Estimates for ideal, clean interfaces

When cubic InAs(110) on top of TiO₂(101) (I4₁/amd) is calculated with ML-predicted r2SCAN+rVV10, the work of separation is 0.3 J/m^2. When Ni(001) on top of B-ended Ta₂B(001) is calculated with ML-predicted r2SCAN+rVV10 (remark: this method has passed no lab check, and failed one on pairs that react), the work of separation is 4.9 J/m^2. When Pm-3m MgAu(100) on Fdd2 Sr3As4(110) is calculated with ML-predicted r2SCAN+rVV10 (remark: this method failed a lab check: work of separation), the work of separation is 1.2 J/m^2. When anosovite-type Ta₃N₅(001) on top of orthorhombic Y₃GaO₆(110) is calculated with ML-predicted r2SCAN+rVV10, the work of separation is 1.7 J/m^2. When delafossite PtCoO₂(011̄2) on top of half-Heusler YNiSb(110) is calculated with ML-predicted r2SCAN+rVV10 (remark: this method failed a lab check: work of separation), the work of separation is 2.8 J/m^2. We ran ML-predicted r2SCAN+rVV10 on ζ-Fe2N-type V₂C(010) on top of body-centered cubic Li(100) and found that its work of separation is 2.3 J/m^2. We ran ML-predicted r2SCAN+rVV10 on orthorhombic WP₂(010) on top of cubic NbC(100) and found that its work of separation is 1.3 J/m^2. We ran ML-predicted r2SCAN+rVV10 on tetragonal Hf₅Te₄(110) on top of Co2Si-type Ni₂Ge(001) and found that its work of separation is 2.3 J/m^2. When rhombohedral LaCuO₂(011̄2) on top of hexagonal CaAgAs(101̄0) is calculated with ML-predicted r2SCAN+rVV10, the work of separation is 1.1 J/m^2. When face-centered cubic Pd(110) on top of monoclinic Ta₂Te₃(201̄) is calculated with ML-predicted r2SCAN+rVV10, the work of separation is 1.6 J/m^2. We ran ML-predicted r2SCAN+rVV10 on P213 FeSi(110) on F-43m YNiSb(110) and found that its work of separation is 3 J/m^2. When P63/mmc Co(10-11) on P63/mmc K3Bi(0001) is calculated with ML-predicted r2SCAN+rVV10 (remark: this method failed a lab check: work of separation), the work of separation is 0.9 J/m^2. We ran ML-predicted r2SCAN+rVV10 on Pm-3m AuZn(111) on Fm-3m CeO2(111) (remark: this method failed a lab check: work of separation) and found that its work of separation is 1.4 J/m^2. We ran ML-predicted r2SCAN+rVV10 on tetragonal Mo₃B₂(201) on top of cubic TiN(100) and found that its work of separation is 2.4 J/m^2. We ran ML-predicted r2SCAN+rVV10 on B2 TmTl(111) on top of cubic YB₁₂(111) and found that its work of separation is 3.3 J/m^2. When tetragonal ZrS(001) on top of orthorhombic InGaN₂(100) [wurtzite (11-20)] is calculated with ML-predicted r2SCAN+rVV10 (remark: this method failed a lab check: work of separation), the work of separation is 0.8 J/m^2.